Please note that all values here are machine-learned estimates of the indicated method's results, not actual calculations or measurements. Some random noise has been added.

In the ML-r2SCAN description of an interface holding 8.8e14 S atoms per square centimetre between Bi(0001) and ZrSiO4(101) (zircon structure) (remark: not checked against measurements), the work of separation (relaxed separated slabs minus the joined interface, per unit area, with the impurity on its preferred side) is about 0.7 J/m².
For a layer of Pd(001) on a substrate of M′-fergusonite-type YTaO4(010) with an amount of N equivalent to 0.43 ML sandwiched between them (remark: this method failed a lab check: a work of adhesion's change between two substrates), the work of separation at the ML-r2SCAN+rVV10 level of theory is 0.76 J/m².
Result for Al3Sc(111) deposited over 2.8e14 atoms/cm² of O on Ta2C(0001) (anti-CdI2 structure) (remark: not checked against measurements), ML-r2SCAN level, relaxed work of separation (cost per unit area of detaching the film, with the impurity on the more favourable face): 2.8 J/m2.
For Pt(001) in contact with lithium niobate-type LiNbO3(11-20) across an interface containing 9.8 atoms of O per square nanometre (remark: not checked against measurements), the ML-r2SCAN relaxed interfacial work of separation is about 0.32 J/m2.
Within the ML-r2SCAN approximation, the film-substrate work of separation (including relaxation, with the impurity remaining on the surface where it is more stable) for the Ta(110)/MgAl2O4(001) (spinel structure) interface after the addition of a sheet density of 4.6e14 N atoms per cm² (remark: not checked against measurements) takes the value about 0.5 J/m2.
In ML-r2SCAN+rVV10, the relaxed work of adhesion associated with the Pb(111)/rock salt-type NaCl(110) boundary decorated with B impurities at 9.1e14 cm⁻² (remark: this method failed a lab check: a work of adhesion's change between two substrates) is 0.4 J/m².
